Source of all values: a machine-learned model estimating the named method's output, not calculations or measurements. Some random noise has been added.

For an overlayer of RuAl(110) on WB(112) (α-MoB structure) with H at an areal density of 13.0 nm^-2 at the buried interface (remark: this method has passed no lab check, and failed one on pairs that react), ML-predicted r2SCAN+rVV10 gives the relaxed separation energy per unit area as 2.3 J/m².
For an extra Li atom between lattice sites next to Nb occupying one Ge site in SiGe (F-43m), the neutral complex binding energy at the ML-predicted HSE06 level of theory is about 0.59 eV.
As for the VCoSi/Si(111) interface with Ta at an interstitial site (remark: an idealized interface), the segregation energy per dopant atom with ML-predicted r2SCAN comes out at -2.5 eV.
The value we adopt for the ML-predicted r2SCAN interface segregation energy (lowest-energy interface site minus semiconductor bulk site) of an interface between Mo (bcc) and Ge(110) containing substitutional Si (remark: an idealized interface) is about -0.68 eV.
For the Hf interstitial bound to a cluster of four N substituted next to a vacancy in Si, ML-predicted HSE06 gives the attachment energy (one extra neutral interstitial joining a neutral cluster, positive if bound) as 1.0 eV.
Modelling a pair of adjacent defects in β-Si3N4 comprising the Br-on-N substitution and S on the N sublattice (remark: all defects neutral) with ML-predicted HSE06, one finds that the defect-defect binding energy is 0.7 eV.
Next is a pair of adjacent defects in rutile SnO2 comprising interstitial Zr and Bi on the Sn sublattice, where ML-predicted HSE06 puts the binding energy (separated minus paired, all defects neutral) at about 1.9 eV.
